Estimated by a model fitted to DFT

{"compound": "monoclinic HfO2", "system": "single C atom replacing O in the first coordination shell of Li at a site normally held by Hf", "method": "surrogate HSE06", "binding energy associated with C_O(+2) + Li_Hf(-3) → C_O–Li_Hf(-1) [eV]": 2.97}
{"compound": "hexagonal GaN", "system": "complex of a gallium vacancy defect and a vanadium interstitial defect", "method": "estimated HSE06", "remark": "shallow levels aren't counted", "trap level E_t − E_v (−/2−) [eV]": 3.2}